# Machine-learning estimates for real and hypothetical materials

We ran ML-r²SCAN+rVV10 on CaPbTe2 [Fd-3m] and found that its enthalpy of formation is -1.19 eV/atom. When Fm-3m NaBr(110) on Pnnm InS(101) is calculated with ML-r²SCAN+rVV10 with HSE06 band edges, the valence-band offset (NaBr minus InS) is -1.86 eV. We ran ML-HSE06 on a europium atom occupying a lanthanum lattice site in BaLa2ZnO5 [I4/mcm] (remark: further charges may be stable) and found that its (0/-) CTL above the VBM is 2.79 eV. We ran ML-r2SCAN on Ag3VO4 [C2/c] (remark: without LO-TO splitting) and found that its highest optical phonon frequency at Γ is 822 1/cm. We ran ML-r2SCAN on KScPt4 [P-3m1] and found that its enthalpy of formation is -0.65 eV/atom. We ran ML-r2SCAN on the (01-12) surface plane of PrAlN2 [R-3m] and found that its r2SCAN Ead(OH) is -0.78 eV. When a nitrogen atom occupying a sulfur lattice site in Y2O2S [P-3m1] is calculated with ML-HSE06 (remark: further charges may be stable), the (0/-) CTL above the VBM is 1.50 eV. When LaScxIn1−xO3 (x = 0.5)/PbSnO3, coherently strained to (001)-oriented Ba0.5Sr0.5Zr0.75Sn0.25O3 is calculated with an ML model of a dielectric-dependent hybrid with spin–orbit coupling (remark: this method failed a lab check), the valence-band offset (LaSc0.5In0.5O3 minus PbSnO3) is -0.49 eV. When amorphous Sb63Ta27Sc10 oxide is calculated with ML-HSE06 (remark: a learned potential made the glass), the predicted electronic band gap taking tail states into account is 3.94 eV. We ran ML-r²SCAN+rVV10 on Cs2InGaO4 [P2/c] and found that its elastic shear modulus is 27.3 GPa. When GaN(10-10) covered by TaMoN is calculated with ML-r²SCAN with HSE06 band edges (remark: this method failed a lab check), the n-type barrier height is 0.66 eV. We ran ML-r²SCAN with HSE06's shift on amorphous Si56Ba31Ca13 oxynitride with 8% N (remark: a learned potential made the glass; this method failed a lab check) and found that its predicted band gap energy by the Tauc method is 5.47 eV. When TiCu3P3Pd5W2 [R-3m] is calculated with ML-r2SCAN, the elastic shear modulus is 59 GPa. When the HfMn/amorphous SiO2 interface is calculated with ML-r2SCAN (remark: a learned potential made the glass; this method failed a lab check), the Φm,eff is 3.67 eV. We ran ML-r²SCAN+rVV10 on Cu(111) on TiO2(100) (rutile structure) (remark: this method failed a lab check) and found that its W_sep is 0.72 J/m². We ran ML-HSE06 on an oxygen interstitial in SrNbVO6 [P212121] (remark: further charges may be stable) and found that its (0/-) CTL above the VBM is 2.70 eV. We ran ML-r²SCAN+rVV10 on HfSrBr6 [P-31c] and found that its hole effective mass is 3.23 m_0. We ran ML-r²SCAN+rVV10 with HSE06 band edges on tetragonal InGaAs2(001) [zincblende (100)] deposited on orthorhombic La2TiO5(001) and found that its valence-band offset (InGaAs2 minus La2TiO5) is 3.23 eV. We ran ML-r2SCAN on Al and Zn on each other's sites in Al7ZnCo8Pt2 [P-6] (charge: 0) and found that its site-exchange energy for two neighboring atoms is -0.07 eV. We ran ML-r2SCAN on a neutral Ra vacancy in RaNb8O14 [Pbam] (Ra-rich) and found that its formation energy is 5.39 eV. When SrHoSi4Ni2Pt2 [P4/mmm] is calculated with ML-r2SCAN, the plasma frequency is 4.62 eV. We ran an ML model of a dielectric-dependent hybrid with spin–orbit coupling on β-Al0.5In0.25Ga1.25O3/β-(InxGa1−x)2O3 (x = 0.25), coherently strained to (−201)-oriented β-Al0.5In0.5GaO3 (remark: this method failed a lab check) and found that its valence-band offset (β-Al0.5In0.25Ga1.25O3 minus β-In0.5Ga1.5O3) is -0.08 eV. We ran ML-r²SCAN with HSE06's shift on a-SiO2-Al2O3-ZrO2-La2O3 (molar ratio 51.6:15.7:22.6:10.1) (remark: a learned potential made the glass; this method failed a lab check) and found that its predicted band gap energy by the Tauc method is 5.90 eV. When the (010) surface of Ti6V2Ge3POs10Pd [Cc] is calculated with ML-r2SCAN, the surface energy γ is 2.51 J/m².